Estimates, from a fitted model

compound | ML-estimated melting point T_m [K]
Br1 Cd1 Cl1 (Pnma, #62): 800
In1.97Fe0.03Se3: 1100
Br6 Ce1 Rb3: 940
Ba1 O12 S4 Sb2: 730
Mg1 P1: 1500
MnAg: 1300